Machine-learning estimates, not calculations

{"formula": "monoclinic HfO2", "case": "nearest-neighbor Li_i–Ni_i pair", "xc": "estimated HSE06", "binding energy (positive if they attract) (between neutral defects) [eV]": 0.63}